Neither calculated nor measured, every value below is a machine-learned model's estimate of what the named method would find. Some random noise has been added.

In this work, the work of separation after relaxation for the Pd(111)-on-Pt-ended delafossite-type PtCoO2(0001) interface carrying a sheet density of 4.2e14 Cl atoms per cm² (remark: not checked against measurements) at the surrogate r2SCAN level is 1.6 J/m².
The surrogate r2SCAN data give the bulk-to-interface transfer energy (dopant energy at the best interface site minus that in the semiconductor) for one Ni atom in an interstitial position at the boundary between Si(110) and a film of WN (WC type) (remark: an idealized interface) as about -0.97 eV.
For the pairing energy (isolated neutral defects minus neutral pair, positive if bound) of Zr substituting for Si adjacent to Cl on a host lattice site in silicon, surrogate HSE06 yields about 2.8 eV.
Note on C substituting for S adjacent to an extra Mo atom between lattice sites in ZnS (F-43m): defect-pair binding energy (all species neutral, positive for attraction) with surrogate HSE06 is 5.27 eV.
Going by surrogate HSE06, the neutral complex binding energy for the Si-on-O substitution and one Co atom in an interstitial position on neighbouring sites in rhombohedral LaAlO3 should be 3.7 eV.
As for a complex of a single H interstitial and Mn substituting for Ge at nearest-neighbour separation in germanium, the binding energy (neutral pair relative to its separate neutral parts, positive if bound) with surrogate HSE06 comes out at 2.50 eV.
For the Sb2V complex in Si after capturing the F interstitial, the sequential binding energy (energy with which the preformed neutral cluster holds one further neutral interstitial) at the surrogate HSE06 level of theory is 2.7 eV.
Entry for a monovacancy with two As and one Ga substituted in its first shell in Ge (Fd-3m): surrogate HSE06 total association energy (energy released when the vacancy and all dopants come together, all species neutral) = 3.8 eV.
The surrogate r2SCAN segregation energy (final minus initial energy as the dopant leaves the semiconductor interior for the best interface site) for S occupying one Si site at the interface that SiGe(001) forms with ScSi (remark: an idealized interface) is about -3.20 eV.
Method: surrogate r2SCAN; property: interfacial segregation energy (energy at the preferred interface site, taking the semiconductor interior as zero); structure: P occupying one Si site at the junction of Sr (fcc) and Si(110) (remark: an idealized interface); value: -1.7 eV.
Note on interstitial Ni at the Si(001) face beneath a layer of HfGe (FeB type) (remark: an idealized interface): segregation energy (final minus initial energy as the dopant leaves the semiconductor interior for the best interface site) with surrogate r2SCAN is -2.38 eV.
Within surrogate r2SCAN, the relaxed separation energy per unit area for the Pb(111)/Ti-ended Ti5Si3(10-11) (Mn5Si3 structure) boundary decorated with Si at 10.7 atoms per nm² (remark: not checked against measurements) comes to 0.7 J/m².
Surrogate HSE06 predicts the defect-defect binding energy for SiGe, ordered as zinc blende (the real alloy is random) containing a single Cu interstitial and a single Ba atom replacing Si as nearest neighbours (remark: all defects neutral) to be 2.2 eV.
[surrogate r2SCAN+rVV10] The work of separation (relaxed, with the impurity staying on whichever surface gives the lower energy) for Ru(0001) deposited over 6.6e14 H atoms per square centimetre on rutile-type OsO2(110) (remark: this method has passed no lab check, and failed one on pairs that react) is 1.7 J/m².
Note on the first-neighbour pair formed by the Pt-on-Zn substitution and interstitial vanadium in ZnO (P63mc): neutral-state binding energy with surrogate HSE06 is 4.0 eV.
Note on a single Ta atom replacing Si in the first coordination shell of interstitial Li in ZrSiO4: neutral-pair binding energy (positive when the pair is more stable than its separate neutral parts) with surrogate HSE06 is about 0.4 eV.
In the case of the Co(0001)/TiC(110) (rock salt structure) junction incorporating 6.6e14 atoms/cm² of N (remark: not checked against measurements), the interfacial work of separation from surrogate r2SCAN is 3.8 J/m².
